ML-r2SCAN+rVV10 gives an α-Ta(100)/cubic NaCl(100) stack (remark: this method failed a lab check) a work of separation of 0.50 J/m².
ML-r2SCAN+rVV10 predicts that a tetragonal Si3Ge(110) [diamond structure (100)]/tetragonal Na2HgO2(001) stack (remark: this method failed a lab check) has a work of separation of 1.66 J/m².
ML-r2SCAN+rVV10 predicts that a monoclinic Ag2SiS3(001)/orthorhombic Cu3Ge(100) stack (remark: this method failed a lab check) has a work of separation of 0.92 J/m².
ML-r2SCAN+rVV10 gives I4/mmm Na2HgO2(110) on I4/mcm KN3(112) (remark: this method failed a lab check) a work of separation of 0.40 J/m².
ML-r2SCAN+rVV10 gives a bcc Na(111)/orthorhombic PtSi(011) stack, lattice match 2 (remark: this method failed a lab check) a work of separation of 1.62 J/m².
ML-r2SCAN+rVV10 predicts that Fd-3m ZnGa2O4(110) on Pn-3m SiC2N4(111) (remark: this method failed a lab check) has a work of separation of 1.34 J/m².
ML-r2SCAN+rVV10 gives a CsCl-type YbIn(110)/tetragonal CuGaSe2(110) stack (remark: this method failed a lab check) a work of separation of 1.56 J/m².
ML-r2SCAN+rVV10 predicts that a tetragonal Ga2AsP(112) [zincblende (110)]/cubic CaO(100) stack (remark: this method failed a lab check) has a work of separation of 0.54 J/m².
ML-r2SCAN+rVV10 predicts that a cubic RbCl(110)/orthorhombic MgB4(101) stack, lattice match 2 (remark: this method failed a lab check) has a work of separation of 0.67 J/m².
ML-r2SCAN+rVV10 gives a tetragonal CoPt(101)/β-TeO3(0001) stack (remark: this method failed a lab check) a work of separation of 3.44 J/m².
ML-r2SCAN+rVV10 predicts that a cubic ZrB12(111)/hexagonal Tc(10-10) stack (remark: this method failed a lab check) has a work of separation of 5.96 J/m².
ML-r2SCAN+rVV10 gives an orthorhombic PtGe2(010)/orthorhombic CaH2(011) stack (remark: this method failed a lab check) a work of separation of 1.33 J/m².
ML-r2SCAN+rVV10 predicts that a monoclinic NbSb2(001)/tetragonal BaHI(001) stack (remark: this method failed a lab check) has a work of separation of 0.55 J/m².
ML-r2SCAN+rVV10 predicts that Fm-3m Au(111) on Pnma Sb2Se3(100) (remark: this method failed a lab check) has a work of separation of 0.61 J/m².
ML-r2SCAN+rVV10 gives a tetragonal Ni2B(101)/cubic MgAu(110) stack (remark: this method failed a lab check) a work of separation of 2.86 J/m².
ML-r2SCAN+rVV10 gives an orthorhombic SrHfO3(010)/grossite CaAl4O7(100) stack (remark: this method failed a lab check) a work of separation of 1.88 J/m².
ML-r2SCAN+rVV10 predicts that Fd-3m Si(110) on Fd-3m Ca2Nb2O7(110) (remark: this method failed a lab check) has a work of separation of 1.13 J/m².
ML-r2SCAN+rVV10 predicts that a cubic KMgF3(100)/tetragonal Cu2WS4(001) stack (remark: this method failed a lab check) has a work of separation of 0.32 J/m².
ML-r2SCAN+rVV10 predicts that Im-3m K(110) on P63/mmc Dy(0001) (remark: this method failed a lab check) has a work of separation of 0.72 J/m².
ML-r2SCAN+rVV10 predicts that an orthorhombic PdSi(011)/4H SiC(10-10) stack (remark: this method failed a lab check) has a work of separation of 2.98 J/m².
ML-r2SCAN+rVV10 predicts that an orthorhombic GeSe(001)/cubic AlSb(100) stack (remark: this method failed a lab check) has a work of separation of 0.69 J/m².
ML-r2SCAN+rVV10 predicts that a rock-salt MgO(100)/perovskite Ti3AlN(100) stack (remark: this method failed a lab check) has a work of separation of 2.02 J/m².
ML-r2SCAN+rVV10 predicts that a cubic CoAl2O4(110)/CrB-type TaB(111) stack (remark: this method failed a lab check) has a work of separation of 2.35 J/m².
ML-r2SCAN+rVV10 gives P6/mmm HfB2(0001) on P6422 TaSi2(10-11) (remark: this method failed a lab check) a work of separation of 4.50 J/m².
ML-r2SCAN+rVV10 gives C2/m BaBiO3(111) on I-4 Cu2ZnSnS4(001), fit 2 (remark: this method failed a lab check) a work of separation of 1.26 J/m².
ML-r2SCAN+rVV10 gives a cubic Li2Te(111)/rhombohedral AgInO2(11-20) stack (remark: this method failed a lab check) a work of separation of 1.07 J/m².
ML-r2SCAN+rVV10 predicts that Fm-3m Cu(111) on Amm2 KNbO3(010) (remark: this method failed a lab check) has a work of separation of 0.79 J/m².
ML-r2SCAN+rVV10 gives a cubic HfN(100)/hexagonal ZnS(0001)A [4H polytype] stack (remark: this method failed a lab check) a work of separation of 1.48 J/m².
ML-r2SCAN+rVV10 gives a bcc Mo(110)/rhombohedral Sb2Te3(0001) stack (remark: this method failed a lab check) a work of separation of 1.94 J/m².
ML-r2SCAN+rVV10 gives a cubic Mo3Ga(100)/rhombohedral Ni3C(11-23) stack (remark: this method failed a lab check) a work of separation of 4.70 J/m².
ML-r2SCAN+rVV10 gives a tetragonal InGaP2(001) [zincblende (100)]/hexagonal C(0001) stack (remark: this method failed a lab check) a work of separation of 0.32 J/m².
ML-r2SCAN+rVV10 predicts that a rhombohedral Ba2PCl(0001)/tetragonal SrAu2O4(100) stack (remark: this method failed a lab check) has a work of separation of 1.76 J/m².